These calculated values have been blurred a little, so none is exact

| Compound | Symmetry | System | Method | Remark | Result |
|---|---|---|---|---|---|
| ZrSiO4 | - | +4 state of Hf atom at an interstitial site, zircon-type | approximate r2SCAN | - | energy barrier for diffusion (excluding formation) (along [0 0 1]) 0.91 eV |
| cuprite Cu2O | - | S_i in charge state 0, unpaired electrons: 2 | approximate r2SCAN | - | energy barrier for diffusion (excluding formation) (in all three dimensions) 1.22 eV |
| fluorite CaF2 | - | vacancy-mediated Zn_Ca (V_Ca partner) with charge -2 | approximate HSE06 | - | long-range migration barrier (in all three dimensions) 1.58 eV |
| Ga2O3 | C2/m | As migration by the interstitial mechanism, β-phase, charge +3 | approximate r2SCAN | - | migration energy (along [0 1 0]) 0.6 eV |
| Y2O3 | - | Pd atom at an interstitial site carrying total charge 0, bixbyite | approximate HSE06 | - | activation energy for migration (in all three dimensions) 0.37 eV |
| Al2O3 | R-3c | -3 state of Fe_Al with a neighbouring V_Al, corundum, unpaired electrons: 5 | approximate HSE06 | 1 of the search's elastic bands or relaxations gave no result, which could hide a lower path | migration energy (in all three dimensions) 2.15 eV |
| tetragonal tin monoxide | - | interstitial vanadium diffusion, q = +3 | approximate r2SCAN | The search reached its limit of time before it had tried every likely hop, so a lower path is likelier than usual; r2SCAN's barrier changed by +0.93 eV from the smaller supercell to the larger, so it may not be converged in the cell's size; The lowest form's or the saddle's largest moves, in the smaller cell and then in HSE06, add up to over 0.8 Å, so HSE06's value is less sure | E_mig within the (0 0 1) plane 1.92 eV |
| WS2 | - | N(S) diffusing via V(S) [+1], bulk 2H | approximate r2SCAN | - | activation energy for migration (within the (0 0 1) plane) 3.7 eV |